Output of a DFT surrogate for possibly hypothetical materials

Calculations on the Zr_Ti–Ti_Zr double antisite in ZrTiVO6 (P21/c) (charge: 0) with ML-r2SCAN yield an E_f (close antisite pair) of 0.13 eV.
With ML-r2SCAN, we obtain for Ba and Pd on each other's sites in Ba3PdAs2 (R-3m) (charge: 0) an E_f (close antisite pair) of 3.53 eV.